formula  space group  theory  estimated minimum vertical gap between the valence and conduction bands [eV]
orthorhombic Ta₂TiO₇  Ima2  ML-DFT (r2SCAN)  3.03
monoclinic Mo₂YKO₈  C2/m  ML-hybrid DFT (HSE06)  5.13
BaLuF5  P42/mnm  ML-DFT (r2SCAN)  7.28
BaGa2MnTe5  Pm  ML-DFT (r2SCAN)  0.66
monoclinic Nb₃NiK₂O₁₂  C2/m  ML-DFT (r2SCAN)  0.76
C4H2CoN2O5Se  P21  ML-r2SCAN+rVV10  1.41
Li2O2  P42/mnm  ML-hybrid DFT (HSE06)  5.13
monoclinic SnZnP₄O₁₂  C2/c  ML-DFT (r2SCAN)  4.48
monoclinic ReInNa₅Br₁₀  P2/c  ML-hybrid DFT (HSE06)  2.34
monoclinic TiAl₂Ni₃O₈  P2₁  ML-DFT (r2SCAN)  1.82
rhombohedral YCsS₂  R-3m  ML-r2SCANh  3.74
Li2YSbS4  Imma  ML-DFT (r2SCAN)  2.04
monoclinic Sn₄P₄SeSO₂₄  C2/m  ML-DFT (r2SCAN)  3.10
orthorhombic InMg₃P₃  Pnma  ML-DFT (r2SCAN)  1.40
tetragonal AlInCdSiN₄  I-4  ML-hybrid DFT (HSE06)  3.06
monoclinic Na₄H₂BrCl  P2/m  ML-r2SCAN+rVV10  4.66